Approximate values: calculated results with some random noise added.

With exchange and correlation described by approximate HSE06, the (0/−2) CTL below the CBM for interstitial O next to interstitial O in InGaZnO4 (P2/m, an ordered alloy) is 0.1 eV.
For the Mg(Ga)–Cu(Ga) complex in gallium arsenide, approximate HSE06 gives the (−1/−2) CTL below the CBM as about 0.82 eV.
The short answer is that the approximate HSE06 (+2/+1) CTL below the CBM for the Ti(Al)–Si(Al) complex in α-alumina is 4.25 eV.
The approximate HSE06 value of the (0/−1) CTL below the CBM for V(N) in disilicon dinitride oxide (Cmc2_1, #36) (remark: v_N(0) can rearrange into a lower defect; v_N can rearrange into a lower defect) is 3.00 eV.
The approximate HSE06 number for the (+1/0) CTL below the CBM of C on N's site next to Hf on Al's site in wurtzite AlN (P63mc) is 4.67 eV.
Approximate HSE06 predicts the (+2/+1) CTL below the CBM for the V(O)–N(O) complex in alpha-alumina to be 5.9 eV.
This section concerns the Y(Hf)–W(Hf) complex in ordered Hf0.5Zr0.5O2 (Pc, #7, atomically ordered alloy), whose (+1/0) CTL below the CBM in approximate HSE06 is 2.8 eV.
Note on the F(O)–C(O) complex in ordered Hf0.5Zr0.5O2 (Pc, #7, atomically ordered alloy): (−1/−2) CTL below the CBM with approximate HSE06 is 0.0 eV.
What does approximate HSE06 give for the (0/−1) CTL below the CBM of the Si(i)–As(Si) complex in silicon (remark: As_Si–Si_i(0) has rearranged away from the named sites; As_Si–Si_i(-1) has rearranged away from the named sites)? 0.2 eV.
For F on O's site next to N on O's site in HfO2 (Pca21) (remark: the host may rearrange around F_O–N_O(+6); F_O–N_O(+6) may not be converged; F_O–N_O(+5) may not be converged), we find the approximate HSE06 (+6/+5) CTL below the CBM to be about 5.43 eV.
What does approximate HSE06 give for the (0/−1) CTL below the CBM of the F(i)–Zr(Hf) complex in monoclinic hafnium oxide (P2_1/c, #14) (remark: the host may rearrange around Zr_Hf–F_i(0); Zr_Hf–F_i can rearrange into a lower defect)? 4.0 eV.
